# Approximate values from a learned model (not calculations)

1. Al2O3 (No. 12), beryllium atom occupying an aluminum lattice site (BeAl), in the growth that favours it most: ML-r2SCAN with HSE06 band edges (remark: further charges may be stable) formation energy ΔE_f with the Fermi level at the center of the bandgap 0.44 eV
2. CsVAt3 (R-3c), (01-18) surface: ML-r2SCAN+rVV10 E_surf 0.23 J/m2
3. Pb (111) deposited on AlF3 (10−10): ML-r2SCAN+rVV10 (remark: this method failed a lab check) interfacial work of separation 0.19 J/m2
4. HfPt9In2 (No. 162): ML-GGA-PBEsol bulk elastic modulus 236 GPa
5. Sc2NaNbAs4 (No. 121): ML-r2SCAN+rVV10 electron effective mass 0.65 m_e
6. (0001)-oriented LuHI2 surface (No. 194): ML-r2SCAN meta-GGA E_surf 0.03 J/m2
7. Ba2Ca6Y4Zr12Ir3 (No. 1): ML-r2SCAN meta-GGA Drude plasma energy ħΩ_p 1.55 eV
8. KTaO3/Ba0.5Sr0.5TiO3 on AgNbO3(001): an ML model of a dielectric-dependent hybrid + spin-orbit coupling (remark: this method failed a lab check) VBO (first layer relative to the second layer) -0.51 eV